Estimates, from a fitted model

ML-estimated formation enthalpy [eV/atom]:
Ba₂Ta₁₅Ge₉C₄ -0.47
ZnLi₂O₂ -1.98
K2HfBr6 -1.89
TcLiO4 -1.70
CrAu₂ -0.08
NdIr -0.61
PtSbCo2 -0.16
Cs₂P₃PtI₁₅ -0.49